Surrogate-model predictions for known or invented materials (not first-principles results).

formula	symmetry	case	method	remark	ionization energy [eV]
CaAl₂Sb₂O₇	R32	(0001) facet	ML-r2SCAN meta-GGA	-	5.34
Cs2Po2S	Pnma	(201) surface	ML-r2SCAN+rVV10	-	3.80
C₁₀H₉ClO₂	P-1	(1 -1 0) facet	ML-r2SCAN+rVV10	-	5.50
LiGaSnF₆	P312	(0001) facet	ML-r2SCAN meta-GGA	-	6.55
LaTa₃Os₃MoS₁₄	P-6	(0001) facet	ML-r2SCAN+rVV10	-	3.06
Rb₄Ag₂SbAs	Amm2	(0 1 3) facet	ML-r2SCAN meta-GGA	-	2.33
BaCa₂ZnO₄	Cmcm	(0 0 1) facet	ML-r2SCAN+D4	-	4.20
K2HgVSe4	Fddd	(001) surface	ML-r2SCAN+rVV10	-	4.31
KNaReCl₆	P-31c	(10-12) facet	ML-r2SCAN+rVV10	-	6.21
chalcopyrite CdSiSb₂	-	(1 1 0) facet	ML-r2SCAN+rVV10	-	4.91
MgSb2Mn2O8	Imm2	(110) surface	ML-r2SCAN meta-GGA	-	5.07
LiMnTlO₄	Cmcm	(0 1 0) facet	ML-r2SCAN+U	-	6.71
Bi14Sb2Te16Se7S	R-3m	(0001) surface	ML-r2SCAN+rVV10	-	5.56
Li2AgIn2AlTe6	I-42d	(110) surface	ML-r2SCAN meta-GGA	-	5.66
LiAg₅Cl₆	C2/m	(2 0 -1) facet	ML-r2SCAN meta-GGA	-	6.17
Li₃Al₂Ge₂O₉	P-1	(1 0 -2) facet	ML-r2SCAN meta-GGA	-	6.39
Ca₂HfSe₄	Pbam	(1 0 0) facet	ML-r2SCAN+rVV10	-	5.55
Fr2InAlF6	Fm-3m	(211) surface	ML-r2SCAN+rVV10	-	5.36
ZnGaSeS	R3m	(11-20) surface	ML-r2SCAN+rVV10	-	5.71
AgAsSe₃	Pna2₁	(1 0 0) facet	ML-r2SCAN+rVV10	-	5.41
BiS₂	C2/m	(1 1 -1) facet	ML-r2SCAN meta-GGA	-	5.35
V2W2O11	Pmn21	(010) surface	ML-r2SCAN meta-GGA	-	8.12
Rb₃NaHf₃TiCo₄O₁₆	P-1	(0 1 -1) facet	ML-r2SCAN meta-GGA	-	3.52
Er3ZnAlS7	P63	(10-10) surface	ML-r2SCAN meta-GGA	4f levels left out	6.10